Predictions of a model fitted to DFT (not calculations):

[ML-r2SCAN+rVV10] La2AuInTe5 (space group P-1): effective hole mass = 0.5 m₀